Estimated by a model fitted to DFT

R-3m Bi2Te3(0001) on P4/mmm TlAlF4(001) by ML-r2SCAN+rVV10 -> work of separation W_sep 0.2 J m-2
film of tetragonal NbP (001) on tetragonal CuInS2 (101) by ML-r2SCAN+rVV10 (remark: this method failed a lab check: work of separation) -> work of separation W_sep 2.7 J m-2
film of tetragonal TiAlN2 (110) [rock salt (100)] on hexagonal NiSb (10-11) by ML-r2SCAN+rVV10 -> work of separation W_sep 2.09 J m-2
I41/amd HfSiO4(100) on F-43m TiNiSn(110) by ML-r2SCAN+rVV10 -> work of separation W_sep 1.66 J m-2
Sb (0001)/ζ-Fe2N-type Mo2C (101) by ML-r2SCAN+rVV10 (remark: this method has passed no lab check, and failed one on pairs that react) -> work of separation W_sep 1.99 J m-2
film of L12 ScRh3 (100) on cubic LaP (100) by ML-r2SCAN+rVV10 (remark: this method failed a lab check: work of separation) -> work of separation W_sep 3.02 J m-2
Pm-3m TiTc(110) on P-4m2 CdZnTe2(100) [zincblende (110)] by ML-r2SCAN+rVV10 (remark: this method failed a lab check: work of separation) -> work of separation W_sep 1.96 J m-2
film of B2 ThTe (110) on monoclinic CuAl (11-2) by ML-r2SCAN+rVV10 -> work of separation W_sep 1.82 J m-2
Pm-3m VRh3(111) on P63/mmc Ti2AlC(0001) by ML-r2SCAN+rVV10 -> work of separation W_sep 5.33 J m-2
P63/mmc Mg(0001) on P-4m2 InGaP2(100) [zincblende (110)] by ML-r2SCAN+rVV10 (remark: this method failed a lab check: work of separation) -> work of separation W_sep 1.15 J m-2
film of Mn5Si3-type Ti5Si3 (10-10) on rhombohedral SrSn2As2 (0001) by ML-r2SCAN+rVV10 -> work of separation W_sep 1.61 J m-2
film of D03-ordered Fe3Al (100) on orthorhombic NiGe (001) by ML-r2SCAN+rVV10 -> work of separation W_sep 3.63 J m-2
P213 CoSi(100) on F-43m CdSe(110) by ML-r2SCAN+rVV10 (remark: this method failed a lab check: work of separation) -> work of separation W_sep 0.99 J m-2
Ce(111) on Ga2O3(100) (β-gallia structure) by ML-r2SCAN+rVV10 (remark: this method failed a lab check: a work of adhesion's change between two substrates) -> work of separation W_sep 1.53 J m-2
film of orthorhombic Pd3S (111) on hexagonal Sr (10-11) by ML-r2SCAN+rVV10 -> work of separation W_sep 2.64 J m-2
film of cubic CoSi2 (111) on hexagonal NbB2 (0001) by ML-r2SCAN+rVV10 -> work of separation W_sep 4.76 J m-2